Estimates, from a fitted model

# ML-estimated static relative permittivity; ML-estimated temperature of fusion [K]
Ag3PW3O13 | 15.9, 1040
PtI2 | 8.2, 798
Ca2MnGe2O7 | 11.5, 1540
HfV4S8 | 19.3, 1669
Pb0.97Sn0.03I2 | 21.5, 674
WF3 | 5.1, 978
B0.85Se0.15 | 7.3, 2321
CeTaTiS6 | 41.7, 1555